ML-r²SCAN gives Pd7Ge2Sb [I4/mmm] a plasma energy of 4.68 eV.
ML-r²SCAN predicts that Ca₃GaIn₃Sn₂ [P6̄2m, no. 189] has a plasma energy of 3.86 eV.
ML-r²SCAN predicts that Zr4NbRh3 [P4/mmm] has a plasma energy of 4.37 eV.
ML-r²SCAN gives Mn₉Cu₃P₈Ir₄ [Pmc2₁, no. 26] a plasma energy of 1.50 eV.
ML-r²SCAN gives Sc₅Co₄Ag [P4/mmm, no. 123] a plasma energy of 3.51 eV.
ML-r²SCAN predicts that USiPPd₂ [I4̄2m, no. 121] has a plasma energy of 2.35 eV.
ML-r²SCAN gives NdThMgFeRh4 [P-1] a plasma energy of 2.78 eV.
ML-r²SCAN predicts that LaYTa [P4/nmm, no. 129] has a plasma energy of 3.34 eV.
ML-r²SCAN gives Mg2Cr10Pd9Rh3 [Immm] a plasma energy of 2.40 eV.
ML-r²SCAN+rVV10 predicts that Pr₃RuCl₃ [Pnma, no. 62] has a plasma energy of 1.06 eV.
ML-r²SCAN+rVV10 gives PdSnTe₄ [P2/m, no. 10] a plasma energy of 4.25 eV.
ML-r²SCAN gives Ba6Sr8Ir [R-3] a plasma energy of 1.32 eV.
ML-r²SCAN gives Sr₃Rh₂O₇ [I4/mmm, no. 139] a plasma energy of 2.66 eV.
ML-r²SCAN+rVV10 predicts that Sc₂BC [P3̄m1, no. 164] has a plasma energy of 3.26 eV.
ML-r²SCAN gives TaAg₂₁TeSe₄ [Cmmm, no. 65] a plasma energy of 3.08 eV.
ML-r²SCAN gives V₂NiRu [Cmmm, no. 65] a plasma energy of 4.59 eV.
ML-r²SCAN predicts that Pd2NiGa [Fmmm] has a plasma energy of 3.90 eV.
ML-r²SCAN gives YbAl [Pm3̄m, no. 221] a plasma energy of 4.34 eV.
ML-r²SCAN gives V₄Mn₃Ir [Pmmm, no. 47] a plasma energy of 4.26 eV.
ML-r²SCAN predicts that La₄ScNiGe₄ [Pbcm, no. 57] has a plasma energy of 1.39 eV.
ML-r²SCAN predicts that ZnPdAs [P4/nmm] has a plasma energy of 5.27 eV.
ML-r²SCAN gives NiCu₂Zn [I4̄m2, no. 119] a plasma energy of 7.06 eV.
ML-r²SCAN gives Ca₃YSnSb [Pmmn, no. 59] a plasma energy of 1.84 eV.
ML-r²SCAN+rVV10 predicts that GeTeS₄ [P6₃/mmc, no. 194] has a plasma energy of 0.82 eV.